Calculated results with some random noise added

| crystal | symmetry | system | method | remark | result |
|---|---|---|---|---|---|
| alpha-Al2O3 | R-3c | Ca on the Al sublattice with C at a site normally held by O as its nearest neighbour | approximate HSE06 | the host may rearrange around C_O–Ca_Al(+2) | +2/+1 level relative to the VBM 1.99 eV |
| monoclinic HfO2 | - | Zr in place of one Hf atom beside Zr replacing a Hf atom | approximate HSE06 | - | ε(0/-1) above the valence band maximum 4.91 eV |
| wurtzite GaN | - | Mn on Ga's site next to interstitial F | approximate HSE06 | Mn_Ga–F_i can rearrange into a lower defect | transition level above valence band (-1/-2) 3.06 eV |